{"formula": "BiLaSiOx glass (Bi:La:Si = 38:34:28)", "xc": "ML-r2SCAN+rVV10", "remark": "a learned potential made the glass", "formation energy relative to the pure elements [eV per atom]": -2.71}
{"formula": "K0.5Na0.5TaO3/AgTaO3 on La0.5Y0.5Ga0.25Sc0.75O3(001)", "xc": "an ML model of a dielectric-dependent hybrid+SOC", "remark": "this method failed a lab check", "conduction band lineup (AgTaO3 measured from K0.5Na0.5TaO3) [eV]": 0.06}
{"formula": "triclinic RbScRhSe3S", "sg": "P1", "xc": "ML-r2SCAN meta-GGA", "compression modulus [GPa]": 28.0}
{"formula": "tetragonal Ti6NiCu", "sg": "I4/mmm", "xc": "ML-r2SCAN meta-GGA", "unscreened plasma frequency [eV]": 2.59}
{"formula": "Ta–Mo–As–Sb glass (14 at.% Ta, 8 at.% Mo, 35 at.% As and 43 at.% Sb)", "xc": "ML-r2SCAN+rVV10", "remark": "a learned potential made the glass", "formation energy relative to the pure elements [eV per atom]": -0.01}
{"formula": "Mg16Hf16PN31", "sg": "Fmm2", "xc": "ML-r2SCAN meta-GGA", "high-frequency dielectric constant": 7.42}
{"formula": "orthorhombic Sc2LaO5", "sg": "Cmc2_1", "case": "(010) facet", "xc": "ML-r2SCAN+rVV10", "E_vac − E_VBM [eV]": 6.03}
{"formula": "Ru4ZnAl5", "sg": "I422", "xc": "ML-r2SCAN meta-GGA", "estimated VBM–CBM gap [eV]": 0.00}
{"formula": "orthorhombic KY2AuS4", "sg": "Cmcm", "xc": "ML-r2SCAN meta-GGA", "static εr": 15.7}
{"formula": "monoclinic SrZrGe2O7", "sg": "C2", "case": "V_Ge center", "xc": "ML-r2SCAN with HSE06 band edges", "remark": "further charges may be stable", "charge-state transition level (+1/0) referenced to the VBM [eV]": 2.35}
{"formula": "silicon titanium oxide glass (Ti/(Si+Ti) = 0.46)", "xc": "ML-r2SCAN with HSE06's shift", "remark": "a learned potential made the glass; this method failed a lab check", "estimated band gap energy by the Tauc method [eV]": 4.57}
{"formula": "orthorhombic RbInO2", "sg": "Pbca", "xc": "ML-DD-r2SCANH with spin-orbit coupling", "estimated VBM–CBM gap [eV]": 4.75}
{"formula": "monoclinic LuNbO4 (110)/orthorhombic InGaN2 (100) [wurtzite (11-20)] interface", "xc": "ML-r2SCAN+rVV10 with HSE06 band edges", "valence band lineup (LuNbO4 measured from InGaN2) [eV]": -1.77}
{"formula": "amorphous Zr91Al9 oxynitride with 50% N", "xc": "ML-r2SCAN+rVV10", "remark": "a learned potential made the glass", "gravimetric density [g/cm³]": 5.43}
{"formula": "hexagonal NaLiSn2Te3", "sg": "P6_3mc", "xc": "ML-r2SCAN+rVV10", "electron effective mass [m_0]": 0.30}
{"formula": "rhombohedral Sc2Ti2CN3", "sg": "R-3", "xc": "ML-DFT (PBEsol)", "electron-phonon resistivity at 300 K [μΩ-cm]": 14.5}
{"formula": "triclinic LiAs3O8", "sg": "P-1", "xc": "ML-HSE06 hybrid DFT", "estimated VBM–CBM gap [eV]": 3.44}
{"formula": "InP/Mg0.3125Zn0.6875O on Al0.625Ga0.375N(10−10)", "xc": "ML-HSE06+SOC", "remark": "this method failed a lab check", "valence band lineup (InP measured from Mg0.3125Zn0.6875O) [eV]": 0.97}
{"formula": "rhombohedral LaScPd2BiSb", "sg": "R-3", "xc": "ML-r2SCAN meta-GGA", "modulus of rigidity (G) [GPa]": 37.2}
{"formula": "monoclinic Mg2Rh2Al", "sg": "C2/c", "case": "interstitial magnesium (Mg_i) diffusion, path: the easiest", "xc": "ML-r2SCAN on a learned potential's paths", "diffusion barrier [eV]": 0.39}
{"formula": "Gd2MnO5", "sg": "Pnma", "case": "(210) surface", "xc": "an ML model of the study of adsorption in HSE06+D4 (starting from r2SCAN's structures)", "ΔE_ads of H (HSE06-D4) [eV]": -1.32}
{"formula": "monoclinic LiBa2AlO4", "sg": "P2_1/m", "xc": "ML-r2SCAN+rVV10", "remark": "without LO-TO splitting", "highest-frequency Γ mode without LO–TO splitting [cm-1]": 781}
{"formula": "tetragonal BaZnAsF", "sg": "P4/nmm", "case": "Al_Zn center", "xc": "ML-r2SCAN with HSE06 band edges", "remark": "further charges may be stable", "charge-state transition level (+1/0) referenced to the VBM [eV]": 1.06}
{"formula": "trigonal MgSiWO6", "sg": "P-31c", "xc": "ML-r2SCAN meta-GGA", "hole effective mass mh* [m_0]": 2.84}
{"formula": "cubic Li3Pd4Al", "sg": "Im-3m", "xc": "ML-r2SCAN meta-GGA", "estimated VBM–CBM gap [eV]": 0.00}
{"formula": "tetragonal Y2Zn4ThO4Se5", "sg": "P-4m2", "case": "(001) facet", "xc": "ML-r2SCAN meta-GGA", "surface energy γ [J m⁻²]": 0.68}
{"formula": "LuSi contact to GaN (000-1)", "xc": "ML-r2SCAN with HSE06 band edges", "remark": "this method failed a lab check", "Schottky barrier height for electrons [eV]": 0.65}
{"formula": "amorphous Sb30Ge11S33Se26", "xc": "ML-r2SCAN+rVV10", "remark": "a learned potential made the glass", "formation energy relative to the pure elements [eV per atom]": -0.20}
{"formula": "monoclinic Cu2Br3O2F3", "sg": "P2/m", "xc": "ML-r2SCAN meta-GGA", "modulus of rigidity (G) [GPa]": 10.9}
{"formula": "CrB2 on c-BN(001)", "xc": "ML-r2SCAN with HSE06 band edges", "remark": "this method failed a lab check", "Schottky barrier height for electrons [eV]": 2.96}
{"formula": "rhombohedral Tb4Ti3O12", "sg": "R-3", "xc": "ML-r2SCAN meta-GGA", "static εr": 55.1}
{"formula": "orthorhombic FeAs4", "sg": "C222_1", "xc": "ML-r2SCAN meta-GGA", "compression modulus [GPa]": 110}